# Values estimated by a neural network (not calculations)

Formula	Symmetry	Functional	Result
CaFeCo13AsO21	P21	ML-r2SCAN+U shifted to the HSE06 gap	predicted offset of the absorption onset above the band gap 0.150 eV
Na12Li5CuGeTa5Te5S19	P1	ML-r2SCAN+rVV10	Young's modulus (Y) 24.8 GPa
Zr7Co2Pt2	Imm2	ML-r2SCAN	energy of formation including the spin-orbit interaction -0.50 eV atom⁻¹
Ca2Pd3Ga	Cmcm	ML-r2SCAN	absorptive part of the interband relative permittivity at 0.75 eV 46.9